Estimates from a network trained on simulations for possibly hypothetical materials (not simulated directly)

With ML-DFT (r2SCAN), we obtain for the amorphous ZrO$_2$/SiHf interface (remark: a learned potential made the glass) an unrelaxed W$_{sep}$ of 2.7 J/m².
With ML-DFT (r2SCAN), we obtain for CoMg on amorphous SiO2 (remark: a learned potential made the glass) an unrelaxed W$_{sep}$ of 1.1 J/m².
Calculations on YPt on amorphous ZrO2 with ML-DFT (r2SCAN) (remark: a learned potential made the glass) yield an unrelaxed W$_{sep}$ of 3.2 J/m².
Calculations on the amorphous Al$_2$O$_3$/Ru$_3$Ga interface with ML-DFT (r2SCAN) (remark: a learned potential made the glass) yield an unrelaxed W$_{sep}$ of 1.2 J/m².